These calculated values have been blurred a little, so none is exact

approximate HSE predicts that a nearest-neighbor Cl_C–B_C pair in 4H-SiC (space group P6₃mc, no. 186) has a transition level above valence band (+1/0) of 2.4 eV.